Estimated by a model fitted to DFT

## diamond cubic Si, pair made of Pd on a lattice site and interstitial vanadium
ML-predicted HSE06 results
binding energy Eb (Pd_Si⁰ + vanadium_i⁺ ⇌ (Pd_Si–vanadium_i)⁺, energy released on pairing): 1.26 eV

## wurtzite ZnO (space group P63mc), Sb on Zn's site next to a vacancy of O
ML-predicted HSE06 results
binding energy Eb (EF at the VBM, energy released on pairing): -2.55 eV

## sapphire (Al2O3), Y–K complex (Y_Al–K_i)
surrogate HSE06 results
remark: shallow levels aren't counted
(+/-) defect level below the bottom of the conduction band: 0.68 eV

## rutile (TiO2), Ti–Li complex (Ti_O–Li_i)
estimated HSE06 results
remark: shallow levels aren't counted
(5+/3+) defect level above the top of the valence band: 2.52 eV

## beta-Ga2O3 (space group C2/m, no. 12), B–Nb complex (B_Ga–Nb_Ga)
ML-HSE06 results
binding energy Eb (B_Ga⁰ + Nb_Ga²⁺ ⇌ (B_Ga–Nb_Ga)²⁺, energy released on pairing): 0.34 eV

## wurtzite AlN (space group P63mc), vacancy of Al next to a vacancy of Al
ML-predicted HSE06 results
binding energy Eb (v_Al³⁻ + v_Al²⁻ ⇌ (v_Al–v_Al)⁵⁻, energy released on pairing): -1.85 eV

## molybdenite (MoS2) (space group P6_3/mmc, no. 194), Ga–vacancy complex (Ga_Mo–v_Mo)
ML-estimated HSE06 results
binding energy Eb (Ga_Mo²⁻ + v_Mo⁻ ⇌ (Ga_Mo–v_Mo)³⁻, energy released on pairing): 0.47 eV

## MgO (space group Fm-3m), Fe on Mg's site next to Sr on Mg's site
ML-estimated HSE06 results
binding energy Eb (Fe_Mg⁰ + Sr_Mg⁰ ⇌ (Fe_Mg–Sr_Mg)⁰, energy released on pairing): 0.15 eV

## rutile GeO2, W diffusing interstitially, doubly positive
estimated HSE06 results
migration barrier: 1.6 eV

## HfZrO4 (space group Pc), Ag on Hf's site next to C on O's site, an ordered alloy
ML-predicted HSE06 results
binding energy Eb (EF at the CBM, energy released on pairing): -0.89 eV

## α-quartz SiO2, F–O complex (F_i–O_i)
ML-predicted HSE06 results
remark: shallow levels aren't counted
(-/3-) defect level above the top of the valence band: 5.3 eV

## monoclinic ZrO2 (space group P2_1/c, no. 14), Nb–Zn complex (Nb_Zr–Zn_Zr)
surrogate HSE06 results
binding energy Eb (Nb_Zr⁻ + Zn_Zr²⁻ ⇌ (Nb_Zr–Zn_Zr)³⁻, energy released on pairing): -0.23 eV

## baddeleyite-type HfO2, Cd–vacancy complex (Cd_Hf–v_Hf)
surrogate HSE06 results
remark: shallow levels aren't counted
(-/2-) defect level above the top of the valence band: 1.55 eV

## cubic Y2O3, Al–Mo complex (Al_Y–Mo_Y)
ML-HSE06 results
remark: shallow levels aren't counted
(0/-) defect level above the top of the valence band: 4.91 eV

## beta-Si3N4, La–H complex (La_Si–H_i)
estimated HSE06 results
remark: shallow levels aren't counted
(0/2-) defect level above the top of the valence band: 4.23 eV

## zinc blende GaP, migration of the Be_Ga–v_Ga pair, net charge -4
ML-predicted HSE06 results
migration barrier: 2.1 eV

## wurtzite GaN (space group P6_3mc, no. 186), Ca–Na complex (Ca_Ga–Na_Ga)
ML-estimated HSE06 results
binding energy Eb (EF at the CBM, energy released on pairing): -0.97 eV

## c-In2O3, Ga–Ge complex (Ga_O–Ge_In)
ML-estimated HSE06 results
remark: shallow levels aren't counted
(4+/2+) defect level above the top of the valence band: 1.45 eV

## BAs (space group F-43m), Ti migration by the interstitial mechanism, zinc-blende, charge +4
ML-estimated HSE06 results
migration barrier: 2.83 eV

## zinc blende InP, Ru diffusing interstitially, doubly positive
surrogate r²SCAN results
migration barrier: 1.36 eV

## cubic Sc2O3, vacancy–Be complex (v_O–Be_i)
estimated HSE06 results
binding energy Eb (v_O⁰ + Be_i⁺ ⇌ (v_O–Be_i)⁺, energy released on pairing): 1.6 eV

## 4H-SiC, Zr diffusing interstitially, singly positive
ML-HSE06 results
migration barrier: 2.28 eV

## orthorhombic Si2N2O, Mn diffusing interstitially, singly positive
ML-estimated r²SCAN results
migration barrier: 0.35 eV

## zinc blende GaSb, P–vacancy complex (P_Sb–v_Sb)
estimated HSE06 results
binding energy Eb (P_Sb⁰ + v_Sb⁺ ⇌ (P_Sb–v_Sb)⁺, energy released on pairing): 0.18 eV